Provenance: each value below was estimated by a machine-learned model emulating the named method, and none was calculated or measured. Some random noise has been added.

[ML-predicted r2SCAN] The relaxed work of separation (impurity left on the energetically preferred surface) for the Au(001)/C-ended tungsten carbide-type WC(0001) junction incorporating a sheet density of 1.0e15 O atoms per cm² (remark: not checked against measurements) is 0.3 J/m².
When Li(110) in contact with Nb-ended aluminium diboride-type NbB2(0001) across an interface containing 4.8e14 atoms/cm² of F (remark: not checked against measurements) is treated with ML-predicted r2SCAN, the work of separation after relaxation is about 1.38 J/m2.
For CuAu(101) on B-ended aluminium diboride-type NbB2(0001) with 9.0e14 F atoms per square centimetre where the two meet (remark: this method has passed no lab check, and failed one on pairs that react), the ML-predicted r2SCAN+rVV10 work of separation after relaxation is about 0.66 J/m².
We report the ML-predicted r2SCAN+rVV10 relaxed adhesion energy (work per area to split the interface, minimized over which surface keeps the impurity) for Ni2B(101) (CuAl2 structure) covered first with 0.25 ML of Mg and then with Sn(100) (remark: this method has passed no lab check, and failed one on pairs that react) as 2.22 J/m².
